Machine-learning estimates, not calculations

Formula, Functional, Remark, Result
Sr(001) on Al-ended V2AlC(0001) (211 MAX structure), ML-r2SCAN+rVV10, "this method has passed no lab check, and failed one on pairs that react", work of separation (WoS) 1.41 J/m²
film of iron(100) on Sm₂O₂Te(103), ML-r2SCAN+rVV10, this method failed a lab check: work of separation, work of interfacial separation 1.73 J/m²
gold(001)/disilicon dinitride oxide (110) interface, ML-r2SCAN+rVV10, this method failed its lab check, work of separation (WoS) 1.28 J/m²
P63/mmc Co(0001) on Fm-3m K2SiF6(111), ML-r2SCAN+rVV10, this method failed a lab check: work of separation, work of interfacial separation 0.26 J/m²
film of tantalum diboride (10-11) on Cu₃Au(110), ML-r2SCAN+rVV10, -, work of interfacial separation 2.79 J/m²
I4/mmm K2UO4(001) on I-43m Li3NbO4(100), ML-r2SCAN+rVV10, -, work of interfacial separation 0.56 J/m²
film of titanium disilicide (010) (Fddd) on manganese antimonide (10-10), ML-r2SCAN+rVV10, -, work of interfacial separation 1.88 J/m²
film of YPt₃(100) on niobium diboride (11-20), ML-r2SCAN+rVV10, -, work of interfacial separation 4.47 J/m²
film of dititanium oxide (01-11) on TiRu(100), ML-r2SCAN+rVV10, -, work of interfacial separation 4.25 J/m²
film of praseodymium hexaboride (111) on indium fluoride (0001), ML-r2SCAN+rVV10, this method failed a lab check: work of separation, work of interfacial separation 0.88 J/m²
film of Pd₂Ge(11-21) on RuAl₂(111), ML-r2SCAN+rVV10, this method failed a lab check: work of separation, work of interfacial separation 2.9 J/m²
film of platinum manganese (001) on Cr₅B₃(001), ML-r2SCAN+rVV10, -, work of interfacial separation 5.86 J/m²